# Predictions of a model fitted to DFT for materials that may not exist (not first-principles results)

Ca3Ag4In2 (C2/m) / ML-DFT (r2SCAN) / lowest plasma frequency ωp: 3.09 eV
TiTePt2 (P4/mmm) / ML-DFT (r2SCAN) / lowest plasma frequency ωp: 2.64 eV
La6AgSi3 (P21/m) / ML-DFT (r2SCAN) / lowest plasma frequency ωp: 1.06 eV
CaAu2Sn (P63/mmc) / ML-DFT (r2SCAN) / lowest plasma frequency ωp: 4.12 eV
Rh6SiAl (Cmmm) / ML-DFT (r2SCAN) / lowest plasma frequency ωp: 3.28 eV
Mg3Ti6C4 (Cm) / ML-DFT (r2SCAN) / lowest plasma frequency ωp: 1.52 eV
CaPd2Zn5 (Immm) / ML-DFT (r2SCAN) / lowest plasma frequency ωp: 5.28 eV
Y2VCoP4Ru2 (I-4m2) / ML-DFT (r2SCAN) / lowest plasma frequency ωp: 2.28 eV
Ga7GeO12 (P31m) / ML-r2SCAN+U / lowest plasma frequency ωp: 0.96 eV
TiFe4Ga3 (Pmmm) / ML-DFT (r2SCAN) / lowest plasma frequency ωp: 2.85 eV
La3Cu4Au2 (C2/m) / ML-DFT (r2SCAN) / lowest plasma frequency ωp: 3.97 eV
Sc2Sb (P-3m1) / ML-DFT (r2SCAN) / lowest plasma frequency ωp: 2.17 eV
Ta2NiTe5 (Cmcm) / ML-r2SCAN+rVV10 / lowest plasma frequency ωp: 0.53 eV
YMn2Co4 (Immm) / ML-DFT (r2SCAN) / lowest plasma frequency ωp: 2.87 eV
La5CuAs6Pt10Au2 (P3m1) / ML-DFT (r2SCAN) / lowest plasma frequency ωp: 1.63 eV
Pb2BiTi3S8 (R-3m) / ML-DFT (r2SCAN) / lowest plasma frequency ωp: 0.94 eV